CsCaP (P4/nmm) was studied in ML-HSEsol, where its ε_s equals 12.2.
Within ML-r²SCAN, CsYO2 (P21/c) is found to have a m_e* of 0.45 m₀.
Within ML-r²SCAN, Mn3Sn16B3Se7S31 (P-1) is found to have a direction-averaged coefficient of linear thermal expansion (CLTE) at room temperature of 15.7 10⁻⁶/K.
Within ML-r²SCAN+rVV10 with HSE06 band edges, Pnma BaSi2O5(100) on P21/c HfO2(11-1) is found to have a ΔE_v (BaSi2O5 relative to HfO2) of 0.53 eV.